BaPtGa (P-6m2), (10-12) surface by ML-r2SCAN => surface energy σ 0.68 J/m^2